Task: estimate the ML-r²SCAN+rVV10 result for monoclinic C₁₀H₅Tl₂N₃O₄ (Cc).
Answer: estimated least direct gap slope with log volume 1.6 eV

Q: What does ML-r²SCAN give for Y2Bi2SeSO4 (P3m1)?
A: The estimated least direct gap slope with log volume is -1.8 eV.

Task: estimate the ML-r²SCAN result for orthorhombic MgSrCl₄ (Cmc2₁).
Answer: estimated least direct gap slope with log volume -2.8 eV

Task: estimate the ML-r²SCAN result for trigonal Cs₃ScAs₂O₈ (P3̄).
Answer: estimated least direct gap slope with log volume -3.6 eV

Task: estimate the ML-r²SCAN+rVV10 result for orthorhombic BiTeI (Pnma).
Answer: estimated least direct gap slope with log volume 1.2 eV

Q: What does ML-r²SCAN+U give for hexagonal Ra₃FeB₃O₉ (P6̄m2)?
A: The estimated least direct gap slope with log volume is -1.1 eV.

Task: estimate the ML-r²SCAN result for rhombohedral Ir₂Sr₂Cl₃F₉ (R3̄m).
Answer: estimated least direct gap slope with log volume 0.2 eV

Q: What does ML-r²SCAN give for tetragonal ScK₂Si₄O₁₀F (I4/m)?
A: The estimated least direct gap slope with log volume is -3.1 eV.

Task: estimate the ML-r²SCAN result for rhombohedral RaSbO₃ (R3̄).
Answer: estimated least direct gap slope with log volume -1.6 eV

Task: estimate the ML-r²SCAN result for orthorhombic BiKO₃ (Pccn).
Answer: estimated least direct gap slope with log volume -3.9 eV

Task: estimate the ML-r²SCAN result for orthorhombic CrNbO₄ (Pnma).
Answer: estimated least direct gap slope with log volume 0.9 eV

Q: What does ML-r²SCAN give for orthorhombic KVO₉S₂ (P2₁2₁2₁)?
A: The estimated least direct gap slope with log volume is -0.7 eV.

Task: estimate the ML-r²SCAN+rVV10 result for LaAsSe4 (I41/acd).
Answer: estimated least direct gap slope with log volume 0.9 eV

Task: estimate the ML-r²SCAN+U result for Pr4CrNiPt2O12 (Pc) (remark: 4f levels left out).
Answer: estimated least direct gap slope with log volume -0.9 eV

Task: estimate the ML-r²SCAN+rVV10 result for K3LaBr6 (P21/c).
Answer: estimated least direct gap slope with log volume -0.5 eV

Q: What does ML-r²SCAN+rVV10 give for KTl2BSe3 (P21/m)?
A: The estimated least direct gap slope with log volume is 2.5 eV.

Q: What does ML-r²SCAN give for In2SnGeSe2S4 (Cmcm)?
A: The estimated least direct gap slope with log volume is 1.8 eV.

Task: estimate the ML-r²SCAN result for triclinic BiPr₃Sb₄O₁₆ (P1̄) (remark: 4f levels left out).
Answer: estimated least direct gap slope with log volume -4.4 eV

Q: What does ML-r²SCAN+U give for SnSc2O4 (P3m1)?
A: The estimated least direct gap slope with log volume is 3.0 eV.

Task: estimate the ML-r²SCAN+U result for triclinic GaMnBi₂N₆ (P1).
Answer: estimated least direct gap slope with log volume 0.4 eV

Task: estimate the ML-r²SCAN+rVV10 result for BaCa4Te5 (C2/m).
Answer: estimated least direct gap slope with log volume 2.2 eV

Task: estimate the ML-r²SCAN result for perovskite HfCaS₃.
Answer: estimated least direct gap slope with log volume 1.7 eV

Q: What does ML-r²SCAN+U give for monoclinic ZnLa₂F₈ (C2/m)?
A: The estimated least direct gap slope with log volume is -2.0 eV.

Task: estimate the ML-r²SCAN result for SrYMgAl3O8 (C2).
Answer: estimated least direct gap slope with log volume -5.0 eV

Task: estimate the ML-r²SCAN+U+rVV10 result for monoclinic VTiSiO₅ (C2/c).
Answer: estimated least direct gap slope with log volume 1.6 eV

Task: estimate the ML-r²SCAN result for orthorhombic ZnAsF₇ (Imma).
Answer: estimated least direct gap slope with log volume 1.2 eV

Q: What does ML-r²SCAN give for monoclinic BeSnSe₂ (Cm)?
A: The estimated least direct gap slope with log volume is 2.7 eV.

Q: What does ML-r²SCAN give for monoclinic ErCrS₃ (P2₁/m) (remark: 4f levels left out)?
A: The estimated least direct gap slope with log volume is 1.8 eV.

Q: What does ML-r²SCAN+U give for triclinic HfMg₂SbO₆ (P1)?
A: The estimated least direct gap slope with log volume is 0.1 eV.

Q: What does ML-r²SCAN give for cubic Y₂NaSb₃O₁₁ (Pn3̄)?
A: The estimated least direct gap slope with log volume is -7.9 eV.

Task: estimate the ML-r²SCAN+U result for orthorhombic CrSrCl₅ (P2₁2₁2₁).
Answer: estimated least direct gap slope with log volume 0.0 eV